Surrogate-model predictions for known or invented materials (not calculations):

La$_{2}$AlWN$_{5}$ (P4/nbm, tetragonal)
functional: ML-HSE06
electronic permittivity: 6.90

interface of Hg$_{0.375}$Zn$_{0.625}$S$_{0.9375}$Se$_{0.0625}$ with In$_{0.4375}$Al$_{0.125}$Ga$_{0.4375}$P, strained to GaAs (110)
functional: ML-HSE06 + SOC
remark: this method failed a lab check
electron barrier from the first layer into the second: 0.86 eV

amorphous Sr64Si20La16 oxide
functional: an ML model of a learned potential
density: 4.43 g/cm³

Ti$_{3}$Hg$_{2}$N (Im$\bar{3}$, cubic), migration of the nitrogen vacancy, path: the easiest
functional: ML-r2SCAN on a learned potential's paths
migration barrier: 2.94 eV

interface of GaSb with In$_{x}$Al$_{1-x}$Sb (x = 0.4375), strained to GaSb (110)
functional: ML-HSE06 + SOC
remark: this method failed a lab check
electron barrier from the first layer into the second: 0.33 eV

SrFe4Ge6 (I-42m)
functional: ML-PBEsol
resistivity at 300 K: 172 μΩ cm

glassy (SiO$_{2}$)$_{0.888}$(SrO)$_{0.092}$(Al$_{2}$O$_{3}$)$_{0.02}$
functional: ML-r2SCAN+rVV10
remark: a learned potential made the glass
density: 2.48 g/cm³

P21/c Ba2TiO4(10-1) on P-6m2 WC(11-20)
functional: ML-r2SCAN+rVV10
remark: this method failed a lab check
work of separation: 2.00 J/m²

GaN(10$\bar{1}$0)/YB$_{2}$ interface
functional: ML-r2SCAN with HSE06 band edges
remark: this method failed a lab check
electron barrier: 0.85 eV

Sn$_{8}$H$_{10}$N$_{4}$O$_{4}$Se (P$\bar{1}$, triclinic)
functional: ML-r2SCAN+rVV10
predicted band gap: 1.71 eV

Ca$_{2}$LaAl$_{6}$ (P6/mmm, hexagonal)
functional: ML-r²SCAN
bulk modulus: 55 GPa

In16Te3SeS20 (Pmmn)
functional: ML-HSE06
electronic permittivity: 7.15